Ra2Ca2ZrSnO8 [I4/mmm] by ML-DFT (r2SCAN) -> me* along c 0.53 m_0
Sr₄Th₃F [Pm3̄m] by ML-DFT (r2SCAN) -> density of states at the Fermi level 0.97 per eV per atom
Ti₂MnNb₂Rh₃ [P3] by ML-DFT (r2SCAN) -> root mean square (RMS) electron velocity on the Fermi surface 2.50 ×10⁵ m/s
La5Al4 [C2/m] by ML-DFT (r2SCAN) -> elastic tensor component C12 29 GPa